Task: estimate the ML model of a dielectric-dependent hybrid with spin–orbit coupling result for the PbTiO₃/SrₓCa₁₋ₓZrO₃ (x = 0.5) heterojunction, strained to KSbO₃ (001) (remark: this method failed a lab check).
Answer: VBM of PbTiO₃ relative to Sr₀.₅Ca₀.₅ZrO₃ 1.58 eV